Values estimated by a neural network for materials that may not exist (not simulated directly).

(102) intermetallic Zr$_{3}$Pd$_{2}$Zn surface in No. 99
functional: ML-r2SCAN
WF: 3.94 eV

GaAs$_{1-x}$Sb$_{x}$ (x = 0.875)/In$_{x}$Ga$_{1-x}$As (x = 0.875), pseudomorphic on InAs(001)
functional: ML-HSE06+SOC
remark: this method failed a lab check
valence band offset ΔE$_{v}$ (positive if lower in In$_{0.875}$Ga$_{0.125}$As): 0.51 eV

(0001) CdGaPS surface in No. 156, from the bulk band edges
functional: ML-r²SCAN+rVV10
valence band maximum below the vacuum level: 5.35 eV

Sr in Rh at 750 K
functional: ML-r2SCAN
grain boundary segregation free energy: -1.82 eV

CaMn3(GaO3)4 in C2
functional: ML-r²SCAN+U
remark: without LO-TO splitting
ω$_{max}$(Γ): 732 1/cm

Mg$_{2}$Sn$_{2}$As$_{3}$P in No. 5, Al$_{\mathrm{Sn}}$
functional: ML-HSE06
remark: further charges may be stable
transition level ε(-1/0) measured from the VBM: 0.02 eV

RbIBr$_{6}$ in No. 12
functional: ML-r²SCAN+rVV10
estimated electronic band gap: 1.85 eV

amorphous Si44Ca38Nb12Al6 oxynitride with 37% N
functional: ML-r2SCAN
remark: a learned potential made the glass
static relative permittivity ε$_{r}$: 11.7